Surrogate-model predictions for materials that may not exist (not first-principles results).

ML-DFT-r2SCAN gives the (10-10) surface of Zr2OsGa3 (space group P63/mmc) an E_vac − EF of 3.69 eV.
ML-r²SCAN+rVV10 gives amorphous Ta64Ga28Sn8 oxide (remark: a learned potential made the glass) a mass per unit volume of 6.92 g/cc.
ML-r²SCAN+rVV10 with HSE06 band edges gives a TiH2(101)/hexagonal CdS(10-10) stack (remark: this method failed a lab check) a φBn of 0.19 eV.
ML-r²SCAN+rVV10 with HSE06 band edges gives a copper monovacancy in orthorhombic BaCu2SnSe4 (space group No. 23) (under the most favorable growth conditions for the defect) (remark: further charges may be stable) a formation energy with the Fermi level at midgap of -0.22 eV.
ML-r²SCAN+U and HSE06 predicts that triclinic Na4AgO4 (space group No. 2) has a low-frequency dielectric constant of 7.5.
ML-DD-RSH-CAM predicts that O vacancy in Si5As6O25 (space group P1) (remark: further charges may be stable) has an E(0/+1) - E_VBM of 3.77 eV.
an ML model of a dielectric-dependent hybrid with spin–orbit coupling predicts that the β-Ga1.25Al0.75O3/β-In0.25Al0.75GaO3 interface, pseudomorphic on β-Al0.5Ga1.5O3(−201) (remark: this method failed a lab check) has an Ev(first layer) - Ev(second layer) of -0.21 eV.
ML-DFT-r2SCAN gives monoclinic Rb3Li9Al16Cu4O32 (space group No. 11) an enthalpy of formation of -2.74 eV atom⁻¹.